| formula | symmetry | functional | remark | result |
|---|---|---|---|---|
| Ti₅Si₄ (001) [P4₁2₁2] deposited on AlInAs₂ (100) [P-4m2] [zincblende (110)] | - | ML-r2SCAN+rVV10 | this method failed a lab check | work of separation per unit area 1.93 J/m^2 |
| Re (0001) [P6₃/mmc] deposited on GaAsO₄ (01-12) [P3₁21] | - | ML-r2SCAN+rVV10 | this method failed a lab check | work of separation per unit area 2.09 J/m^2 |
| CaBON glass (28.7 at.% Ca, 19.9 at.% B, 37 at.% O and 14.4 at.% N) | - | ML-r2SCAN with HSE06's shift | a learned potential made the glass; this method failed a lab check | predicted Tauc-plot optical bandgap 4.51 eV |
| Ge₀.₉₀₆₂₅Si₀.₀₉₃₇₅/Al₀.₅In₀.₅P heterojunction on GaAs(110) | - | ML-HSE06 + SOC | this method failed a lab check | conduction band offset of In₀.₅Al₀.₅P with respect to Si₀.₀₉₃₇₅Ge₀.₉₀₆₂₅ 0.14 eV |
| TiO₂ (100) (rutile structure) with a CoAl (110) overlayer | - | ML-r2SCAN+rVV10 | this method failed a lab check | interface separation energy 1.11 J/m^2 |
| film of Be (10-10) [P6₃/mmc] on Ba₄Sb₂O (101) [I4/mmm] | - | ML-r2SCAN+rVV10 with HSE06 band edges | this method failed a lab check | electron barrier height 0.31 eV |
| Ti/c-BN (001) Schottky junction | - | ML-r2SCAN with HSE06 band edges | this method failed a lab check | electron barrier height 3.09 eV |
| ScPaCl6 | C2/m | ML-r2SCAN+rVV10 | - | ΔE_f -2.27 eV atom⁻¹ |
| Sr₂BiSbSe₅ | #36 | ML-r2SCAN+rVV10 | - | effective mass of holes 0.50 m_e |
| PbRuF7 | P-1 | ML-r2SCAN+rVV10 | - | predicted band gap E_g 1.77 eV |
| Ag₂MgSiSe₃S | #8 | ML-HSE06 with spin-orbit coupling where it matters, averaged at 300 K, over all directions | - | avg. m_h* at the HSE06 level 0.89 m_e |
| Al(La) alloy at 650 K | - | ML-r2SCAN | - | grain boundary segregation free energy -1.80 eV |
| Cu5MgCo2 | Immm | ML-r2SCAN | - | free-carrier plasma frequency 5.12 eV |
| Sc₄SnSe₄ | #12 | ML-r2SCAN+rVV10, quasi-harmonic to first order | - | direction-averaged linear expansion coefficient α_L(300 K) computed with the r2SCAN functional 12.0 ppm/°C |
| Ag(111) on BN(110) (zinc blende structure) | - | ML-r2SCAN+rVV10 | this method failed a lab check | interface separation energy 0.61 J/m^2 |
| LiMg₃Pd₃S₅ | #160 | ML-rev-vdW-DF2 | - | ΔE_f -0.94 eV atom⁻¹ |